Properties predicted by machine learning for real and hypothetical materials (not calculations).

We ran ML-HSE06 + SOC on the Ge₀.₇₅Si₀.₂₅–GaSb₀.₅P₀.₅ heterointerface, pseudomorphic on Ge(110) (remark: this method failed a lab check) and found that its conduction-band edge of GaP₀.₅Sb₀.₅ above that of Si₀.₂₅Ge₀.₇₅ is 0.16 eV.
When the In₀.₂₅Ga₀.₇₅As₀.₇₅Sb₀.₂₅–Al₀.₇₅In₀.₂₅As heterointerface, pseudomorphic on InP(001) is calculated with ML-HSE06 + SOC (remark: this method failed a lab check), the conduction-band edge of In₀.₂₅Al₀.₇₅As above that of In₀.₂₅Ga₀.₇₅As₀.₇₅Sb₀.₂₅ is 0.64 eV.
We ran ML-HSE06 + SOC on the Al₀.₁₂₅In₀.₈₇₅P–InSb heterointerface, pseudomorphic on InP(001) (remark: this method failed a lab check) and found that its conduction-band edge of InSb above that of In₀.₈₇₅Al₀.₁₂₅P is -0.08 eV.
When the Ga₀.₅In₀.₅P–In₀.₈₇₅Al₀.₁₂₅As₀.₇₅Sb₀.₂₅ heterointerface, pseudomorphic on InAs(001) is calculated with ML-HSE06 + SOC (remark: this method failed a lab check), the conduction-band edge of In₀.₈₇₅Al₀.₁₂₅As₀.₇₅Sb₀.₂₅ above that of In₀.₅Ga₀.₅P is -0.26 eV.
We ran ML-HSE06 + SOC on the Mg₀.₆₈₇₅Hg₀.₃₁₂₅Te–CdTe₀.₇₅Se₀.₂₅ heterointerface, pseudomorphic on CdTe(001) (remark: this method failed a lab check) and found that its conduction-band edge of CdSe₀.₂₅Te₀.₇₅ above that of Hg₀.₃₁₂₅Mg₀.₆₈₇₅Te is -0.36 eV.
We ran ML-HSE06 + SOC on the Al₀.₃₁₂₅Ga₀.₆₈₇₅As₀.₄₃₇₅P₀.₅₆₂₅–Al₀.₅₆₂₅In₀.₄₃₇₅As heterointerface, pseudomorphic on GaP(001) (remark: this method failed a lab check) and found that its conduction-band edge of In₀.₄₃₇₅Al₀.₅₆₂₅As above that of Al₀.₃₁₂₅Ga₀.₆₈₇₅As₀.₄₃₇₅P₀.₅₆₂₅ is -0.28 eV.
We ran ML-HSE06 + SOC on the In₀.₄₃₇₅Al₀.₅₆₂₅As₀.₆₈₇₅Sb₀.₃₁₂₅–Al₀.₃₁₂₅Ga₀.₆₈₇₅As₀.₀₆₂₅Sb₀.₉₃₇₅ heterointerface, pseudomorphic on In₀.₄₃₇₅Al₀.₅₆₂₅Sb(001) (remark: this method failed a lab check) and found that its conduction-band edge of Al₀.₃₁₂₅Ga₀.₆₈₇₅As₀.₀₆₂₅Sb₀.₉₃₇₅ above that of In₀.₄₃₇₅Al₀.₅₆₂₅As₀.₆₈₇₅Sb₀.₃₁₂₅ is 0.25 eV.
We ran ML-HSE06 + SOC on the GaSb₀.₆₂₅As₀.₃₇₅–In₀.₀₆₂₅Al₀.₇₅Ga₀.₁₈₇₅Sb heterointerface, pseudomorphic on GaAs(001) (remark: this method failed a lab check) and found that its conduction-band edge of In₀.₀₆₂₅Al₀.₇₅Ga₀.₁₈₇₅Sb above that of GaAs₀.₃₇₅Sb₀.₆₂₅ is -0.21 eV.